| formula | space group | functional | hydrostatic bulk modulus [GPa] |
|---|---|---|---|
| Y6Sc6Fe2TeS3 | Amm2 | ML-DFT-r2SCAN | 70 |
| Mg2ZrCo2Rh | C2/c | ML-DFT-r2SCAN | 103 |
| Pd2InSn2 | P4/mbm | ML-DFT-r2SCAN | 98 |
| Pb4ScMoO8 | P2/m | ML-r²SCAN+U | 63 |
| Y2U9Fe6B6As15 | P63/mmc | ML-DFT-r2SCAN | 100 |
| CaLa5In6 | R-3 | ML-DFT-r2SCAN | 47 |
| Y4LiSe2S | P2/m | ML-DFT-r2SCAN | 67 |
| Zr8Mn3CoP4Rh2 | P-4m2 | ML-DFT-r2SCAN | 141 |
| NaNbO3 | R-3 | ML-DFT-r2SCAN | 79 |
| C6H18MnSnN4S5Sb2 | P-1 | ML-r²SCAN+rVV10 | 17 |
| Sr2IrAuC | P4/mmm | ML-DFT-r2SCAN | 66 |
| Ir3AlC | Pm-3m | ML-DFT-r2SCAN | 299 |